These calculated values have been blurred a little, so none is exact

Compound & Case & Theory & Remark & +2/+1 level below the conduction band minimum [eV] \\
\hline
m-HfO2 & 1NN complex of a single Lu atom replacing Hf with Sc substituting for Hf & approximate HSE06 & the host may rearrange around Lu_Hf–Sc_Hf(+2); the host may rearrange around Lu_Hf–Sc_Hf(+1) & 5.63 \\